At the ML-r2SCAN+rVV10 with HSE06 band edges level, Ba$_{2}$PCl(10$\bar{1}$4) covered by ScSe(100) (remark: this method failed a lab check) shows a φ$_{Bn}$ of 0.17 eV.

At the ML-r2SCAN+rVV10 with HSE06 band edges level, Sr$_{2}$Sn(100) covered by YPt$_{2}$(111) (remark: this method failed a lab check) shows a φ$_{Bn}$ of 0.25 eV.

At the ML-r2SCAN+rVV10 with HSE06 band edges level, Cs$_{2}$SnCl$_{6}$(111) covered by NbSi$_{2}$(0001), fit 3 (remark: this method failed a lab check) shows a φ$_{Bn}$ of 0.31 eV.

At the ML-r2SCAN+rVV10 with HSE06 band edges level, trigonal Si$_{3}$N$_{4}$(10$\bar{1}$0) covered by TbTe(100) (remark: this method failed a lab check; 4f levels left out) shows a φ$_{Bn}$ of 3.46 eV.

According to ML-r2SCAN+rVV10 with HSE06 band edges, KLaTe$_{2}$(10$\bar{1}$4) covered by hexagonal NbN(10$\bar{1}$0) (remark: this method failed a lab check) has a φ$_{Bn}$ of 1.61 eV.

According to ML-r2SCAN+rVV10 with HSE06 band edges, Fm-3m Co(111) on F-43m ZnS(111)A (remark: this method failed a lab check) has a φ$_{Bn}$ of 1.71 eV.

At the ML-r2SCAN+rVV10 with HSE06 band edges level, Pm-3m HfRu(110) on Pmc21 InGaN2(010) [wurtzite (10-10)] (remark: this method failed a lab check) shows a φ$_{Bn}$ of -0.11 eV.

According to ML-r2SCAN+rVV10 with HSE06 band edges, Pb$_{3}$O$_{4}$(110) covered by NdPt$_{2}$(111) (remark: this method failed a lab check; 4f levels left out) has a φ$_{Bn}$ of 0.05 eV.

At the ML-r2SCAN+rVV10 with HSE06 band edges level, CaSe(100) covered by NbGe$_{2}$(0001) (remark: this method failed a lab check) shows a φ$_{Bn}$ of 1.03 eV.

According to ML-r2SCAN+rVV10 with HSE06 band edges, MgBr$_{2}$(0001) covered by In(101) (remark: this method failed a lab check) has a φ$_{Bn}$ of 1.31 eV.

According to ML-r2SCAN+rVV10 with HSE06 band edges, In$_{2}$O$_{3}$(110) covered by FeRh(100) (remark: this method failed a lab check) has a φ$_{Bn}$ of -0.27 eV.

At the ML-r2SCAN+rVV10 with HSE06 band edges level, P63/mmc Ta2GaC(0001) on P3121 GeO2(10-10) (remark: this method failed a lab check) shows a φ$_{Bn}$ of 0.60 eV.

According to ML-r2SCAN+rVV10 with HSE06 band edges, BP(110) covered by BaNb$_{4}$O$_{6}$(001) (remark: this method failed a lab check) has a φ$_{Bn}$ of 1.02 eV.

At the ML-r2SCAN+rVV10 with HSE06 band edges level, Hf$_{2}$N$_{2}$S(0001) covered by NdTe(100) (remark: this method failed a lab check; 4f levels left out) shows a φ$_{Bn}$ of -0.22 eV.

At the ML-r2SCAN+rVV10 with HSE06 band edges level, KPrS$_{2}$(0001) covered by NbP(001) (remark: this method failed a lab check; 4f levels left out) shows a φ$_{Bn}$ of 2.62 eV.

According to ML-r2SCAN+rVV10 with HSE06 band edges, tetragonal BaTiO$_{3}$(110) covered by YMg(110) (remark: this method failed a lab check) has a φ$_{Bn}$ of 0.02 eV.

At the ML-r2SCAN+rVV10 with HSE06 band edges level, hexagonal GaN(0001)B covered by Au(111), fit 4 (remark: this method failed a lab check) shows a φ$_{Bn}$ of 1.41 eV.

At the ML-r2SCAN+rVV10 with HSE06 band edges level, Cu$_{3}$TaTe$_{4}$(110) covered by MgB$_{2}$(10$\bar{1}$1) (remark: this method failed a lab check) shows a φ$_{Bn}$ of 0.62 eV.

At the ML-r2SCAN+rVV10 with HSE06 band edges level, TiO$_{2}$(101) [I4$_{1}$/amd] covered by HfIr$_{3}$(111) (remark: this method failed a lab check) shows a φ$_{Bn}$ of 0.23 eV.

At the ML-r2SCAN+rVV10 with HSE06 band edges level, Li$_{3}$Sb(110) covered by WC(10$\bar{1}$0), fit 2 (remark: this method failed a lab check) shows a φ$_{Bn}$ of 0.33 eV.

At the ML-r2SCAN+rVV10 with HSE06 band edges level, Li$_{2}$Se(111) covered by tetragonal YSi$_{2}$(101) (remark: this method failed a lab check) shows a φ$_{Bn}$ of 1.48 eV.

According to ML-r2SCAN+rVV10 with HSE06 band edges, Fm-3m Au(111) on Pm-3m SrTiO3(110) (remark: this method failed a lab check) has a φ$_{Bn}$ of 0.60 eV.

According to ML-r2SCAN+rVV10 with HSE06 band edges, Ga$_{2}$AsP(001) [zincblende (100)] covered by Cu$_{2}$SnTe$_{3}$(010) (remark: this method failed a lab check) has a φ$_{Bn}$ of 1.29 eV.

According to ML-r2SCAN+rVV10 with HSE06 band edges, SnO$_{2}$(100) covered by CuAl$_{2}$(211) (remark: this method failed a lab check) has a φ$_{Bn}$ of -0.54 eV.

According to ML-r2SCAN+rVV10 with HSE06 band edges, Na$_{3}$As(0001) covered by Ti$_{3}$Al(0001) (remark: this method failed a lab check) has a φ$_{Bn}$ of -0.39 eV.

At the ML-r2SCAN+rVV10 with HSE06 band edges level, Fd-3m LaMg2(111) on P63/mmc ErSeF(10-12) (remark: this method failed a lab check; 4f levels left out) shows a φ$_{Bn}$ of 0.03 eV.

According to ML-r2SCAN+rVV10 with HSE06 band edges, Pm-3m NbRh3(110) on P63mc CdSe(0001)B, fit 2 (remark: this method failed a lab check) has a φ$_{Bn}$ of 0.18 eV.

At the ML-r2SCAN+rVV10 with HSE06 band edges level, SnO$_{2}$(100) covered by CoB(001) (remark: this method failed a lab check) shows a φ$_{Bn}$ of -0.24 eV.

At the ML-r2SCAN+rVV10 with HSE06 band edges level, Fd-3m LaRu2(100) on P-4m2 InGaSb2(001) [zincblende (100)] (remark: this method failed a lab check) shows a φ$_{Bn}$ of 0.05 eV.

At the ML-r2SCAN+rVV10 with HSE06 band edges level, ThSiO$_{4}$(110) covered by Zn(0001) (remark: this method failed a lab check) shows a φ$_{Bn}$ of 1.96 eV.

According to ML-r2SCAN+rVV10 with HSE06 band edges, AlInP$_{2}$(001) [zincblende (100)] covered by Au(111) (remark: this method failed a lab check) has a φ$_{Bn}$ of 1.35 eV.

According to ML-r2SCAN+rVV10 with HSE06 band edges, SrBi$_{2}$O$_{4}$(100) covered by FeCo(110) (remark: this method failed a lab check) has a φ$_{Bn}$ of 0.85 eV.